Task: estimate the ML-HSE06 hybrid DFT result for LaV₃O₉ (space group #20).
Answer: predicted band gap 4.21 eV